Machine-learning estimates for possibly hypothetical materials (not calculations).

compound  symmetry  system  theory  WF [eV]
Rh2CrIn  I4/mmm  (001) slab  ML-r2SCAN meta-GGA  4.14
Cr2AlN  P63/mmc  (10-10) slab  ML-r²SCAN+rVV10  4.26